Surrogate-model predictions

With surrogate r²SCAN+rVV10, we obtain for Fm-3m NiSi2(111) on Fm-3m NaF(100) (remark: this method failed a lab check: work of separation) an ideal work of separation (W_sep) of 0.4 J/m2.
Calculations on a TmTl (111) (Pm-3m)/Hf3Te2 (001) (I4/mmm) junction with surrogate r²SCAN+rVV10 yield an ideal work of separation (W_sep) of 1 J/m2.
Calculations on an YPt3 (100) (Pm-3m)/Ba2ZnN2 (001) (I4/mmm) junction with surrogate r²SCAN+rVV10 (remark: this method failed a lab check: work of separation) yield an ideal work of separation (W_sep) of 2.3 J/m2.
Calculations on a CuMnAs (001) (P4/nmm)/YSi2 (001) (I4_1/amd) junction with surrogate r²SCAN+rVV10 yield an ideal work of separation (W_sep) of 3.5 J/m2.